Crystal & Symmetry & Case & Functional & Valence band maximum below the vacuum level [eV] \\
\hline
B(SeO$_3$)(OH) & P$\bar{1}$, no. 2 & (0 1 0) surface plane & ML-DFT (r2SCAN) & 7.36 \\
Sr$_2$YTaO$_6$ (strontium yttrium tantalate) & I4/m, no. 87 & (1 1 0) surface plane & ML-r2SCAN+rVV10 & 4.82 \\
ordered Hg$_{0.5}$Zn$_{0.5}$Te(0 0 1) & P$\bar{4}$m2, no. 115 & - & ML-r2SCAN+rVV10 & 5.23 \\
Mn$_2$SiSe$_4$ olivine(1 0 0) & - & - & ML-r2SCAN+D4 & 5.55 \\